{"formula": "Sb28Te72 glass (at.%)", "xc": "ML-HSE06", "remark": "a learned potential made the glass", "estimated electronic gap not counting tail states [eV]": 1.10}